formula, symmetry, case, method, result
orthorhombic Ta6W5Rh (011), "Immm, No. 71", -, ML-r2SCAN meta-GGA, CO adsorption energy (r2SCAN) -2.79 eV
hexagonal Ti2Mo4AlGeN4 (10-10), "P-6m2, No. 187", -, ML-RPBE, Ead of O using RPBE -1.38 eV
trigonal Mg2ZnSbAs (10-11), "P3m1, No. 156", -, an ML model of the study of adsorption in HSE06+D4 (starting from r2SCAN+rVV10's structures), HSE06+D4 adsorption energy of hydrogen 0.53 eV
orthorhombic Pd3Cu21Ir2Al10 (100), "Pmmm, No. 47", -, ML-RPBE, Ead of O using RPBE -0.20 eV
tetragonal BaMg4Ag4 (110), "I4/m, No. 87", -, ML-RPBE, RPBE adsorption energy of OH -1.56 eV
ZrPH, P4/nmm, (001) surface, ML-RPBE, Ead of H using RPBE 0.40 eV
rhombohedral Hf2Au3Ga (0001), "R-3m, No. 166", -, ML-r2SCAN meta-GGA, meta-GGA (r2SCAN) adsorption energy for *F -1.38 eV
orthorhombic Na2Sr3Pd (100), "Cmmm, No. 65", -, an ML model of the study of adsorption in HSE06+D4 (starting from r2SCAN's structures), HSE06+D4 adsorption energy of sulfur -2.99 eV